Ba₂Zn₇Ag₆Mo₃ (space group No. 111)
functional: ML-r2SCAN
R at λ = 450 nm: 59.0 %

RbAsH₂ (space group No. 6)
functional: ML-r2SCAN
cohesive energy per atom: 2.35 eV per atom